Compound, Symmetry, System, Functional, Remark, Result
V3LaO7, P-1, -, ML-r²SCAN+U, -, formation energy per atom -2.85 eV atom⁻¹
AlSb/Si0.09375Ge0.84375Sn0.0625 on InP(001), -, -, ML-HSE06+SOC, this method failed a lab check, valence band offset of the first layer with respect to the second layer -0.28 eV
Al3Pd, P63/mmc, "neutral vacant aluminum site, Al-rich conditions", ML-r²SCAN, -, defect formation energy 0.36 eV
melt-quenched amorphous Si21.6Y12Ti1.8O64.7, -, -, ML-r²SCAN, a learned potential made the glass, ΔE_f -3.23 eV atom⁻¹
"Pt2Te3 (0001) [R-3m]/Na3OCl (100) [Pm-3m] interface, coincidence cell 3", -, -, ML-r²SCAN+rVV10, this method failed a lab check, work of separation 0.48 J m-2
BaSb2O6, P-31m, -, ML-HSE06, -, high-frequency relative permittivity 3.13
GeNb4Ga7(21-31) surface, R3, -, ML-r²SCAN, -, E_surf 1.61 J m-2
"melt-quenched amorphous Y–Ti–O–N (32.4 at.% Y, 7.6 at.% Ti, 52.2 at.% O and 7.8 at.% N)", -, -, ML-r²SCAN, a learned potential made the glass, static dielectric constant 20.6
Ru2Fe10Ti12La3Ca, Immm, -, "ML-r²SCAN, quasi-harmonic to first order", -, direction-averaged linear expansion coefficient α_L(300 K) computed with the r2SCAN functional 9.1 10⁻⁶/K
Ac(IO3)3·2H2O, P-1, -, ML-r²SCAN+rVV10, -, formation energy per atom -1.11 eV atom⁻¹
CuPd (110) in contact with ZnF2 (100), -, -, ML-r²SCAN+rVV10, this method failed a lab check, work of separation 0.62 J m-2
TiAgRbF6, P312, -, ML-HSE06, -, estimated band-gap energy 4.62 eV
"Hg0.625Cd0.375S0.125Te0.875/Hg0.375Cd0.625S0.25Te0.75 heterojunction, (110) orientation, at the in-plane lattice constant of CdS0.1875Te0.8125", -, -, ML-HSE06+SOC, this method failed a lab check, conduction band offset of the second layer with respect to the first layer 0.14 eV
amorphous SiO2/HfO2 with an oxide layer of 50% Hg and 50% W, -, -, ML-r²SCAN, a learned potential made the glass; this method failed a lab check; the HfO2 is largely crystalline, V_th shift -0.659 V
Sb3PS6(10-2) surface, P21/m, from the bulk band edges, ML-HSE06, -, VBM depth below vacuum 5.62 eV
melt-quenched amorphous Sn28.6Ge4Zn1O66.3, -, -, ML-r²SCAN+rVV10, a learned potential made the glass, volumetric mass density 6.31 g/cm³